Rough figures, taken from calculations and perturbed at random

| compound | space group | case | functional | remark | result |
|---|---|---|---|---|---|
| HfO2 | Pca21 | F on O's site next to Ti on Hf's site | approximate hybrid DFT (HSE06) | - | (+1/0) CTL above the VBM 2.52 eV |
| monoclinic ZrO2 | P2_1/c | Cl–N defect pair (Cl_O–N_O) | approximate hybrid DFT (HSE06) | at or just beyond a band edge in HSE06 | (−1/−2) CTL below the CBM -0.26 eV |